# Surrogate-model predictions for known or invented materials (not first-principles results)

Within ML-r2SCAN+U and HSE06, LaCuOSe (lanthanum copper oxyselenide) (space group P4/nmm) is found to have an ε(0) of 18. Within ML-DFT-r2SCAN, Ca<sub>3</sub>Hf<sub>2</sub>O<sub>7</sub> (space group Ccce) is found to have an ε(0) of 27. Tl<sub>4</sub>In<sub>3</sub>Ga<sub>3</sub>Te<sub>3</sub>O<sub>20</sub> (space group P-1) was studied in ML-DFT-r2SCAN, where its ε(0) equals 20. Within ML-r2SCANh, ordered ZnHf<sub>0.5</sub>Ti<sub>0.5</sub>N<sub>2</sub> (space group P-1) is found to have an ε(0) of 46. Within ML-DFT-r2SCAN, HfTi3Bi4O14 (space group P21) is found to have an ε(0) of 80. Within ML-DFT-r2SCAN, Tl<sub>2</sub>SbF<sub>5</sub> (space group Cmcm) is found to have an ε(0) of 19. Within ML-r2SCAN+U and HSE06, CaMn(AlO<sub>3</sub>)<sub>2</sub> (space group P1) is found to have an ε(0) of 13. Within ML-DFT-r2SCAN, CsNa2AgO2 (space group Pnma) is found to have an ε(0) of 9. Ag<sub>3</sub>AsO<sub>4</sub> (silver(I) arsenate) (space group R3c) was studied in ML-DFT-r2SCAN, where its ε(0) equals 11. CaSnN2 (space group P-6) was studied in ML-DFT-r2SCAN, where its ε(0) equals 14. Within ML-r2SCAN+rVV10, Zr<sub>3</sub>TeS<sub>5</sub> (space group P-1) is found to have an ε(0) of 31. NiScO2 (space group Cmcm) was studied in ML-r2SCANh, where its ε(0) equals 16. ZrOSe (space group P2<sub>1</sub>3) was studied in ML-DFT-r2SCAN, where its ε(0) equals 18. Eu<sub>2</sub>MgHf<sub>2</sub>O<sub>7</sub> (space group P-42<sub>1</sub>m) was studied in ML-PBEsol+U, where its ε(0) equals 21. Mg<sub>4</sub>VO<sub>5</sub> (space group C2/m) was studied in ML-r2SCAN+U, with HSE06's ε∞, where its ε(0) equals 9. Ba<sub>2</sub>Gd<sub>2</sub>Ge<sub>4</sub>O<sub>13</sub> (space group C2/c) was studied in ML-r2SCAN and HSE06, where its ε(0) equals 11. Within ML-DFT-r2SCAN, TmHfScTiSb2O12 (space group P-1) is found to have an ε(0) of 23. Within ML-DFT-r2SCAN, CaSc<sub>2</sub>O<sub>4</sub> (calcium scandate) (space group R3m) is found to have an ε(0) of 16. Within ML-r2SCAN and r2SCAN+rVV10, ScHg3BiPbS7 (space group Pnma, no. 62) is found to have an ε(0) of 35. Sc4SeS5 (space group Cm) was studied in ML-r2SCAN and r2SCAN+rVV10, where its ε(0) equals 20. Mn<sub>3</sub>Tc<sub>2</sub>AgF<sub>27</sub> (space group I23) was studied in ML-r2SCAN and r2SCAN+rVV10, where its ε(0) equals 5.4. Na<sub>2</sub>Te (sodium telluride) (space group Fm-3m) was studied in ML-DFT-r2SCAN, where its ε(0) equals 6.4. Mo<sub>3</sub>P<sub>4</sub>SF<sub>12</sub> (space group P6<sub>3</sub>) was studied in ML-r2SCAN+U+rVV10 and HSE06, where its ε(0) equals 4.6. NaIn5Te4Se4 (space group P-42m) was studied in ML-r2SCAN and r2SCAN+rVV10, where its ε(0) equals 11.